Output of a DFT surrogate for materials that may not exist.

Task: estimate the ML-r2SCAN result for SnMg<sub>3</sub>Li<sub>2</sub>P<sub>4</sub> in P-42m.
Answer: electron band mass 0.34 m₀

Task: estimate the ML-r2SCAN+rVV10 result for Ge<sub>3</sub>N<sub>4</sub> (10-10) deposited on cubic GeTe (110) (remark: this method failed a lab check).
Answer: work per unit area to separate the interface into two free surfaces 1.45 J m⁻²

Q: What does ML-r2SCAN+rVV10 give for Ag<sub>2</sub>GaZr<sub>2</sub>Sb<sub>4</sub>Te<sub>11</sub> in P2<sub>1</sub>?
A: The formation energy per atom is -0.38 eV/atom.

Q: What does ML-r2SCAN give for C<sub>10</sub>H<sub>11</sub>MnO<sub>3</sub> in P2<sub>1</sub>/m?
A: The electron band mass is 6.5 m₀.

Q: What does ML-r2SCAN+D3 give for amorphous Te<sub>0.44</sub>As<sub>0.27</sub>Se<sub>0.22</sub>Ga<sub>0.07</sub> (remark: a learned potential made the glass)?
A: The formation energy E<sub>f</sub> is -0.01 eV/atom.

Q: What does ML-r2SCAN give for a solid solution of tin in tungsten at a temperature of 400 K?
A: The intergranular segregation free energy is -1.54 eV.

Q: What does ML-HSE06 give for CeVSiO5 in Pm?
A: The electronic part of the relative permittivity (ε<sub>el</sub>) is 3.88.

Task: estimate the ML-r2SCAN+rVV10 result for Zn<sub>2</sub>Cd<sub>3</sub>OSe<sub>4</sub> in Imm2 (evaluated at temperature T = 300 K).
Answer: phonon thermal conductivity of the isotopically pure crystal 3.2 W/(m·K)

Q: What does ML-r2SCAN+rVV10 give for 2L-Hg<sub>2</sub>Tl<sub>2</sub>S<sub>5</sub> (remark: this method failed a lab check)?
A: The energy per unit area required to separate the layers is 0.443 J m⁻².

Task: estimate the ML-HSE06 result for a (110)-oriented surface of CrAsO<sub>4</sub> in Cmmm (from the bulk band edges).
Answer: E<sub>vac</sub> − E<sub>VBM</sub> 8.51 eV

Task: estimate the ML-r2SCAN+U on a learned potential's paths result for Pr vacancy hopping in Pr<sub>2</sub>O<sub>3</sub> in R-3c (ion charge: 3, path: the easiest).
Answer: diffusion energy barrier 2.30 eV

Task: estimate the ML-HSE06 result for antisite Al on the Sn sublattice in Sn<sub>2</sub>Al<sub>2</sub>O<sub>7</sub> in Fd-3m (remark: further charges may be stable).
Answer: (0/-) charge transition level above the VBM 0.75 eV